Surrogate-model predictions

- alpha-Al2O3 in R-3c, Fe on Al's site next to Ti on Al's site: ML-hybrid DFT (HSE06) (remark: shallow levels aren't counted) transition level above valence band (0/-1) 4.55 eV
- hafnia in Pca2₁, pair made of N replacing O and the O vacancy: ML-predicted hybrid DFT (HSE06) binding energy (positive if they attract) (Fermi level at the conduction band's bottom) -0.12 eV
- monoclinic zirconium dioxide in P2₁/c, pair made of C replacing Zr and W replacing Zr: ML-hybrid DFT (HSE06) binding energy (positive if they attract) (C_Zr(0) + W_Zr(+2) → C_Zr–W_Zr(+2)) 0.97 eV
- zinc-blende silicon carbide, pair made of Ge replacing Si and Hf replacing C: estimated hybrid DFT (HSE06) binding energy (positive if they attract) (Ge_Si(0) + Hf_C(+1) → Ge_Si–Hf_C(+1)) 0.18 eV